Within ML-r2SCAN+rVV10, Ba4Sr3Si2Ni4Bi5 (space group No. 10) is found to have an ωp of 2.09 eV.

Ni5Ti2 (space group No. 66) was studied in ML-r2SCAN, where its ωp equals 2.66 eV.

PtCu2Zn5 (space group No. 139) was studied in ML-r2SCAN, where its ωp equals 7.70 eV.

Within ML-r2SCAN, Ba3RuP3 (space group No. 62) is found to have an ωp of 1.30 eV.

Ca6AgAu2 (space group No. 71) was studied in ML-r2SCAN, where its ωp equals 2.61 eV.

BaCu6P4 (space group I4/mmm) was studied in ML-r2SCAN, where its ωp equals 4.27 eV.

Within ML-r2SCAN, Sr3LaAu2 (space group No. 12) is found to have an ωp of 2.03 eV.

Ti17Al5P15 (space group No. 79) was studied in ML-r2SCAN, where its ωp equals 2.09 eV.

Within ML-r2SCAN, Ir2CuZn5 (space group No. 139) is found to have an ωp of 5.58 eV.

Within ML-r2SCAN, In3RhCu (space group No. 63) is found to have an ωp of 5.08 eV.

Within ML-r2SCAN, Th6PdTe2 (space group No. 189) is found to have an ωp of 2.70 eV.

Within ML-r2SCAN, Hf5Mn9B24 (space group No. 139) is found to have an unscreened plasma frequency ωp from the r²SCAN functional of 2.09 eV.

MgAu4 (space group No. 87) was studied in ML-r2SCAN, where its ωp equals 7.64 eV.

Within ML-r2SCAN, NbNiSn (space group No. 194) is found to have an ωp of 3.13 eV.

TiMo2Ge6 (space group C222) was studied in ML-r2SCAN, where its ωp equals 2.19 eV.

Ge2RuIr2 (space group Immm) was studied in ML-r2SCAN, where its ωp equals 5.41 eV.